Properties predicted by machine learning for real and hypothetical materials (not simulated directly).

Task: estimate the ML-DFT (r2SCAN) result for orthorhombic Au$_5$Zn [Cmmm, no. 65].
Answer: resistivity ρ at 300 K 7.6 μΩ·cm

Task: estimate the ML-DFT (r2SCAN) result for cubic Sc$_6$Ga$_2$SnIr$_5$Pd$_2$ [P-43m, no. 215].
Answer: resistivity ρ at 300 K 46.1 μΩ·cm